Output of a DFT surrogate (not first-principles results):

ML-r2SCAN with HSE06 band edges gives CaBi2 on CdTe(110) (remark: this method failed a lab check) an electron injection barrier of -0.05 eV.
ML-r2SCAN with HSE06 band edges gives ZrGe on InAlP2(001) (remark: this method failed a lab check) an electron injection barrier of 1.02 eV.
ML-r2SCAN with HSE06 band edges predicts that LaPt5 on GaP(001) (remark: this method failed a lab check) has an electron injection barrier of 1.28 eV.
ML-r2SCAN with HSE06 band edges predicts that TiB/Si(111) (remark: this method failed a lab check) has an electron injection barrier of 0.39 eV.
ML-r2SCAN with HSE06 band edges predicts that Au3Cu/AlN(0001) (remark: this method failed a lab check) has an electron injection barrier of 2.40 eV.
ML-r2SCAN with HSE06 band edges gives MoAl5/N-terminated diamond(111) (remark: this method failed a lab check) an electron injection barrier of 1.32 eV.
ML-r2SCAN with HSE06 band edges gives LaSi on 4H-SiC(000-1) (remark: this method failed a lab check) an electron injection barrier of 2.07 eV.
ML-r2SCAN with HSE06 band edges predicts that PtSn/InP(001) (remark: this method failed a lab check) has an electron injection barrier of 0.43 eV.
ML-r2SCAN with HSE06 band edges gives ErAu on AlN(10-10) (remark: this method failed a lab check; 4f levels left out) an electron injection barrier of 2.54 eV.
ML-r2SCAN with HSE06 band edges gives Pd2B/Si(111) (remark: this method failed a lab check) an electron injection barrier of 0.61 eV.
ML-r2SCAN with HSE06 band edges predicts that ErAs/Si(001), with Se segregated at the interface (remark: this method failed a lab check; 4f levels left out) has an electron injection barrier of 0.34 eV.
ML-r2SCAN with HSE06 band edges gives HfW2 on CdZnTe2(001) (remark: this method failed a lab check) an electron injection barrier of 0.78 eV.